All values below are estimates from a machine-learned model of what the named method would give, not calculations or measurements. Some random noise has been added.

Surrogate r2SCAN meta-GGA work of separation after relaxation for the TiN(001)/TiSi(210) (FeB structure) interface after the addition of S at 1/3 monolayer coverage (remark: not checked against measurements): 0.6 J m-2.
In this work, the relaxed work of separation (cost per unit area of detaching the film, with the impurity on the more favourable face) for an interface holding 0.79 ML of S between Mg(0001) and B-terminated ScB2(11-21) (aluminium diboride structure) (remark: this method has passed no lab check, and failed one on pairs that react) at the surrogate r2SCAN+rVV10 level is 1.7 J m-2.
If you need the relaxed interfacial work of separation for a layer of Bi(0001) on a substrate of MoN-terminated MoN(11-20) (δ-MoN structure) with 7.2 atoms/nm² of C sandwiched between them (remark: not checked against measurements), surrogate r2SCAN meta-GGA gives about 0.26 J m-2.
Based on surrogate r2SCAN+rVV10, the film-substrate work of separation (including relaxation, with the impurity remaining on the surface where it is more stable) for N-terminated TaN(10-12) (tungsten carbide structure) covered first with an amount of Ti equivalent to 0.10 ML and then with Cu(111) (remark: this method has passed no lab check, and failed one on pairs that react) is estimated at 2.2 J m-2.
